C16H10FNOS in P-1, #2 by ML-PBEsol+U → electronic permittivity 3.33
Nb3PtCl7 in P3m1, #156 by ML-HSE06 hybrid DFT → electronic permittivity 6.18
HfTi2O6 in P-1, #2 by ML-HSE06 hybrid DFT → electronic permittivity 4.85
Bi2O2Se in Pnnm, #58 by ML-r2SCAN meta-GGA → electronic permittivity by r2SCAN 10.1
Si3W2O12 in Pbcn, #60 by ML-r2SCANh → electronic permittivity 3.19
Al2GeS in I-42d by ML-r2SCAN and r2SCAN+rVV10 → electronic permittivity 8.9
W(AsF6)2 in I4/mmm, #139 by ML-HSE06 hybrid DFT → electronic permittivity 2.21
Ge31As12 in R32, #155 by ML-r2SCAN meta-GGA → electronic permittivity by r2SCAN 16.1
MgIn2GeAs4 in I-42m, #121 by ML-r2SCAN and r2SCAN+rVV10 → electronic permittivity 11.1
RbGdS2 in R-3m, #166 by ML-HSE06 hybrid DFT → electronic permittivity 4.39
Pb4O(PO4)2 in F222 by ML-r2SCAN meta-GGA → electronic permittivity 4.06
LiCrBr4 in P2/m, #10 by ML-r2SCAN meta-GGA → electronic permittivity by r2SCAN 4.21
Ba8PtSi2O14 in C2/m by ML-HSE06 hybrid DFT → electronic permittivity 3.59
AgPSe4 in C2/c by ML-r2SCAN meta-GGA → electronic permittivity 8.4
Sc2Te3 in R3m, #160 by ML-r2SCAN and r2SCAN+rVV10 → electronic permittivity 10.9
SrNb2O6 in P63/mcm, #193 by ML-HSE06 hybrid DFT → electronic permittivity 3.76
Cs2CdCr4O14·2H2O in P-1 by ML-HSE06 hybrid DFT → electronic permittivity 2.80
Rb2CaZn2Si2H10 in P-1 by ML-r2SCAN meta-GGA → electronic permittivity by r2SCAN 3.49
Ba2SrSnTe4 in P2/m, #10 by ML-HSE06 hybrid DFT → electronic permittivity 7.10
W3Se8(SeH)2 in P-1, #2 by ML-r2SCAN meta-GGA → electronic permittivity 7.96
CuBe2P2S5 in C2221, #20 by ML-r2SCAN meta-GGA → electronic permittivity by r2SCAN 6.49
TiNBr in P4/nmm by ML-r2SCAN meta-GGA → electronic permittivity by r2SCAN 7.08
CsPtRhO4 in P4122, #91 by ML-r2SCAN meta-GGA → electronic permittivity by r2SCAN 5.87
ScAl4Fe3O12 in P-43n, #218 by ML-r2SCAN meta-GGA → electronic permittivity 4.89